Rough figures, taken from calculations and perturbed at random.

Checked the approximate r2SCAN meta-GGA CBO (In0.5Ga0.5P relative to GaAs) for the interface of In0.5Ga0.5P on GaAs(001) and got 0.18 eV.
Method: approximate HSE06 hybrid DFT; property: CBO (Ge relative to Si); structure: the Ge/Si(111) heterojunction; value: about 0.36 eV.
The approximate r2SCAN meta-GGA functional places the CBO (In0.5Al0.5As relative to In0.5Ga0.5As) for the In0.5Al0.5As-on-In0.5Ga0.5As(001) heterointerface at 0.61 eV.
Checked the approximate HSE06 hybrid DFT CBO (Si0.75Ge0.25 relative to Si) for the interface between the Si0.75Ge0.25 film and the Si(110) substrate (remark: the alloy is an ordered stand-in) and got about -0.17 eV.
The table lists the approximate HSE06 hybrid DFT CBO (InAs relative to GaSb) for the InAs-on-GaSb(001) heterointerface as -0.90 eV.
Using approximate HSE06 hybrid DFT, we find that the CBO (In0.25Ga0.75N relative to GaN) for the interface of In0.25Ga0.75N on GaN(0001) is -0.5 eV.
According to approximate r2SCAN meta-GGA, the CBO (In0.5Ga0.5As relative to InP) for the interface of In0.5Ga0.5As on InP(001) equals about -0.33 eV.
